{"compound": "Sn2Sb4Ru4O", "space_group": "Pnnm", "method": "ML-r2SCAN", "density [g/cm³]": 9.09}